# Surrogate-model predictions for real and hypothetical materials

- amorphous Si52Ga32Hf10Y6 oxide: ML-r2SCAN+rVV10 (remark: a learned potential made the glass) density 3.9 g/cm³
- SrSnO3/YGaO3 heterostructure, (001) orientation, at the in-plane lattice constant of Sr0.5Ca0.5SnO3: an ML model of a dielectric-dependent hybrid + SOC (remark: this method failed a lab check) hole barrier from the first layer into the second -0.7 eV